Estimates from a network trained on simulations for real and hypothetical materials (not calculations):

Sr₂(SeO₄)₂·H₂O in P3₁21, #152, Sr diffusion via vacancies, ion charge: 3, path: the easiest / ML-r2SCAN+U on a learned potential's paths / migration energy 1.5 eV
hafnium titanium sulfide (HfTi₁₅S₃₂) in R3̄m, #166, Ti diffusion via vacancies, ion charge: 1, path: the easiest / ML-r2SCAN+rVV10 on a learned potential's paths / migration energy 1.3 eV
Sc₅GeTe₅ in C2/m, #12, Sc diffusion via vacancies, path: the easiest / ML-r2SCAN+rVV10 on a learned potential's paths / migration energy 1.7 eV
TiVCP in P4/nmm, C migration by the interstitial mechanism, path: the easiest / ML-r2SCAN on a learned potential's paths / migration energy 0.7 eV
Sc₂Co₄Ru₆W₃ intermetallic in P1, #1, W diffusion via vacancies, path: the easiest / ML-r2SCAN on a learned potential's paths / migration energy 2.5 eV
ScZn intermetallic in Pm3̄m, #221, diffusion of interstitial Zn, path: the easiest / ML-r2SCAN on a learned potential's paths / migration energy 0.2 eV
Mg₄Te₃Se in P4̄3m, #215, diffusion of interstitial Mg, ion charge: 2, path: the easiest / ML-r2SCAN+rVV10 on a learned potential's paths / migration energy 0.7 eV
Ba₃MoOSe₄ in P1̄, #2, O diffusion via vacancies, path: the easiest / ML-r2SCAN on a learned potential's paths / migration energy 1.2 eV
Cs4K2BiAs in P-6m2, K migration by the vacancy mechanism, charge: 3, path: the easiest / ML-r2SCAN+rVV10 on a learned potential's paths / migration energy 0.5 eV
NbAl₅ intermetallic in P6₃22, #182, Al diffusion via vacancies, path: the easiest / ML-r2SCAN on a learned potential's paths / migration energy 0.6 eV
manganese scandium selenide (MnSc₃Se₆) in R3, #146, Se diffusion via vacancies, path: the easiest / ML-r2SCAN on a learned potential's paths / migration energy 0.8 eV
AgAl₃As₂Te₂ in P4̄m2, #115, Ag diffusion via vacancies, ion charge: 1, path: the easiest / ML-HSE06 on a learned potential's paths / migration energy 0.4 eV